Estimates, from a fitted model

ML-estimated elastic constant C13 [GPa]
Li4ScGePO8: 56
SrSiSeO6: 53
Zr0.05Ti0.95B1.97: 101
Sr(HO)2: 10.4
Au4HoO12Sr2V: 61
GeC [P63mc]: 54
Ba2Ag12SiBe2O12: 71
BaNiC2O6: 54
KNi3 intermetallic: 33.1
sodium carbide NaC8: 29.7
Mo5Ga3 intermetallic: 130
iron antimonide Fe2Sb: 68
P0.98As0.02: 26.7
cesium yttrium fluoride CsYF4: 29.1
SiSb2Au5: 78